Estimates, from a fitted model

Table. ML-estimated forbidden gap [eV].
Al0.95Sn0.05P, 2.27
NbN0.9Br0.1O, 2.06
Y2Zr2O7, 4.80
CsCd0.98Zn0.02AsS3, 2.59
Na0.5K1.5Nb4Se4O19, 3.56
Ca2AsN3, 3.21
Cd0.1Mg0.9Cl2, 6.83
RhBr3, 1.50
LiLa2AlSe5, 2.35
YbK6TlAs4, 0.66
SrZn3O4, 3.39
BiCuOS0.53Se0.47, 0.94
ClGd0.85Nd0.15O4Te, 3.78
In0.7Ga1.3CdS4 (I-4), 3.14
Cr(NbO3)3, 2.22
KAlSe2, 3.54
Cs2Pb(AuS2)2, 2.18
NaLaAl4Se8, 2.97
YSiAgO4, 4.10
Ba4Ca3AgBSe9, 2.43
GdPS2O8, 6.24
Na3In2H18Br6N7, 3.91
Al0.08B2.92NbO7, 4.38
Bi2GeLa4S10, 1.87